Estimates, from a fitted model

Columns: ML-estimated atomic volume Ω [Å³]; ML-estimated modulus of rigidity [gigapascals]; ML-estimated characteristic Debye temperature [kelvins]; ML-estimated bulk modulus [GPa]
LuH10N3O14 | 9.84, 9.4, 286, 21
monoclinic K2SeBrF5 (P21/c) | 19.92, 8.2, 191, 17
hexagonal Mg3Al9CrSi5 (P-62m) | 16.84, 44.3, 472, 90
Sr2Te3DySbO15 | 13.75, 42.4, 366, 100
SrPbW2F18 | 15.20, 12.1, 200, 20
SrZn2P6H4O14 | 12.89, 21.3, 361, 37
monoclinic Na5InSn4O12 (P21/c) | 12.55, 51, 434, 100
Mn3B | 9.98, 119, 571, 180